According to ML-DFT-HSE06, monoclinic Cr2TiO8 (space group Pc) has a formation energy of -1.9 eV per atom. At the ML-r2SCAN+rVV10 level, monoclinic Y4PTe2Se (space group P2/m) shows a formation energy of -1.8 eV per atom. According to ML-DFT-r2SCAN, monoclinic Mg2MnTiO6 (space group P2_1/c) has a formation energy of -2.8 eV per atom. According to ML-r2SCAN+rVV10, orthorhombic Li2SiSeTe2 (space group Cmc2_1) has a formation energy of -0.7 eV per atom. At the ML-DFT-r2SCAN level, triclinic ordered KMg0.25Zn0.75As0.5P0.5 (space group P-1) shows a formation energy of -0.6 eV per atom. According to ML-DFT-r2SCAN, monoclinic Sm3Fe3Co6Pd2Ru (space group Cm) has a formation energy of -0.2 eV per atom. At the ML-DFT-r2SCAN level, tetragonal Hf15Mn8Cu3W4 (space group P4mm) shows a formation energy of 0.0 eV per atom. According to ML-DFT-r2SCAN, tetragonal HfNi2Zn5 (space group I4/mmm) has a formation energy of -0.2 eV per atom.